Estimates, from a fitted model

compound | ML-estimated volume per atom [Å³]
calcium dysprosium platinum oxide CaDy2PtO5 (space group P4/mbm): 12.98
RbH<sub>2</sub>SeNO<sub>3</sub>: 14.51
Zn22Pt: 14.90
Sn<sub>4</sub>Zn<sub>4</sub>K<sub>10</sub>Se<sub>17</sub>: 29.0
GaLu<sub>3</sub>H<sub>5</sub>NCl: 12.41
Mo<sub>3</sub>Tl<sub>2</sub>Cs<sub>6</sub>O<sub>3</sub>F<sub>24</sub>: 18.62
CuMoSYb: 17.29
TiTlCrO5: 12.33
As<sub>2</sub>O<sub>20</sub>Se<sub>3</sub>W<sub>2</sub>: 13.91
NbN2: 9.64
NdSb<sub>2</sub>H<sub>2</sub>O<sub>6</sub> (space group P-3m1): 13.81
B<sub>3</sub>Ca<sub>3</sub>O<sub>9</sub>Sc: 11.48
LiPr3Mn6Mo2H42O38: 9.21
K<sub>2</sub>Ca<sub>2</sub>Te<sub>3</sub>O<sub>12</sub> (space group P2<sub>1</sub>2<sub>1</sub>2<sub>1</sub>): 14.71
Na3Fe6BrO10: 13.07
CrO<sub>4</sub>: 15.02